1. Fe2Pd6Ge(011) surface in Fmmm, No. 69: ML-r²SCAN surface energy 1.57 J/m2
2. PdP3 in Im-3, (100) surface: ML-r²SCAN surface energy 0.67 J/m2
3. SrMgTe2(101) surface in I4/mcm, No. 140: ML-r²SCAN+rVV10 surface energy 0.52 J/m2
4. EuNb23(111) surface in Pm-3n, No. 223: ML-r²SCAN surface energy 2.14 J/m2
5. CsDySe2(10-17) surface in R-3m, No. 166: ML-r²SCAN+rVV10 surface energy 0.48 J/m2
6. RbAgSnTe2(001) surface in P4/nmm, No. 129: ML-r²SCAN+rVV10 surface energy 0.29 J/m2
7. Cs3K3HgF8 in R-3m, (0001) surface: ML-r²SCAN surface energy 0.20 J/m2
8. LiIrH3(110) surface in Pm-3m, No. 221: ML-r²SCAN surface energy 0.61 J/m2
9. Sc6MnRu5(110) surface in Immm, No. 71: ML-r²SCAN surface energy 1.95 J/m2
10. MnInCo7Ni3(103) surface in P-4m2, No. 115: ML-r²SCAN surface energy 2.04 J/m2
11. ordered CdSe0.25S0.75(001) surface in I-42m, No. 121: ML-r²SCAN+rVV10 surface energy 0.68 J/m2
12. Mo6NiZn3N2(11-20) surface in R32, No. 155: ML-r²SCAN surface energy 2.40 J/m2
13. LiCrV2S4(01-12) surface in P3m1, No. 156: ML-r²SCAN surface energy 0.77 J/m2
14. La2Pt in Pnma, (201) surface: ML-r²SCAN surface energy 0.82 J/m2
15. AgCd3Ru4O12 in Im-3, (100) surface: ML-r²SCAN surface energy 1.31 J/m2
16. GeLiZn(10-14) surface in P6_3/mmc, No. 194: ML-r²SCAN surface energy 0.60 J/m2
17. LaPdIn(11-21) surface in P-62m, No. 189: ML-r²SCAN surface energy 0.96 J/m2
18. CaOCo4(111) surface in F-43m, No. 216: ML-r²SCAN surface energy 1.19 J/m2
19. ScBaMnNbO6(110) surface in F-43m, No. 216: ML-r²SCAN surface energy 1.18 J/m2
20. Y2Ge2Sb2Pt7Rh7(001) surface in P1, No. 1: ML-PBEsol surface energy 1.53 J/m2
21. indium(I) selenide (In2Se) in Pn-3m, No. 224, (111)-oriented surface: ML-r²SCAN+rVV10 surface energy 0.31 J/m2
22. CsLiMgH4 in Cm, (31-3) surface: ML-r²SCAN surface energy 0.30 J/m2
23. HoTiO3Cl(001) surface in C2/m, No. 12: ML-r²SCAN+rVV10 surface energy 0.46 J/m2
24. SrNi3O5 in P21/m, (10-1) surface: ML-r²SCAN surface energy 0.96 J/m2
25. LiCrTe2(10-10) surface in P6_3mc, No. 186: ML-r²SCAN surface energy 0.46 J/m2
26. Sr3ZrSe5(10-10) surface in P-6m2, No. 187: ML-r²SCAN surface energy 0.43 J/m2
27. Cr2In(103) surface in I4/mmm, No. 139: ML-r²SCAN surface energy 1.48 J/m2
28. NaAl12(311) surface in Fm-3m, No. 225: ML-r²SCAN surface energy 0.87 J/m2
29. Cu3HgSe4(221) surface in P-43m, No. 215: ML-r²SCAN surface energy 0.38 J/m2
30. SeS3(110) surface in C2/c, No. 15: ML-r²SCAN surface energy 0.06 J/m2
31. Sm2Ir2Ga in R-3m, (10-17) surface: ML-r²SCAN surface energy 1.21 J/m2
32. Hf3Mg4Si4 in Cm, (001) surface: ML-r²SCAN surface energy 0.90 J/m2